Estimated by a model fitted to DFT

At the ML-estimated HSE06 level, Ga replacing an O atom paired with interstitial Li in sapphire (Al2O3) (remark: shallow levels aren't counted) shows a charge transition level (0/-1) below the conduction band minimum of 2.36 eV.
At the ML-predicted HSE06 level, a single Sn atom replacing Hf and P substituting for Hf on neighbouring sites in monoclinic HfO2 (P21/c) (remark: shallow levels aren't counted) shows a depth of the -1/-3 level below the CBM of 1.14 eV.